Within ML-r2SCAN, LaGd₇Zn₈Sb₈O₈ (C2/m, no. 12) is found to have a predicted bandgap of 0.42 eV.